CMn2Y3 (space group P41)
functional: ML-r2SCAN meta-GGA
ρ × λ (best axis): 47 ×10⁻¹⁶ Ω m²